Neural-network predictions for materials that may not exist (not simulated directly).

Within ML-RPBE, the TiAl (101) surface in I4$_{1}$/amd, tetragonal is found to have a ΔE_H (RPBE) of -0.72 eV.
amorphous 68ZrO$_{2}$–32BaO (mol%) was studied in ML-r2SCAN with HSE06's shift (remark: a learned potential made the glass; this method failed a lab check), where its estimated Tauc-plot optical bandgap equals 5.23 eV.
YSc$_{0.25}$In$_{0.75}$O$_{3}$/CaSnO$_{3}$ (substrate: BaTi$_{0.5}$Ge$_{0.5}$O$_{3}$(001)) was studied in an ML model of a dielectric-dependent hybrid + spin-orbit coupling (remark: this method failed a lab check), where its barrier height for holes going from YSc$_{0.25}$In$_{0.75}$O$_{3}$ to CaSnO$_{3}$ equals 0.92 eV.
Ni$_{6}$GeSb$_{2}$ in P-62m, hexagonal was studied in ML-r2SCAN, where its estimated E$_{gap}$ equals 0.00 eV.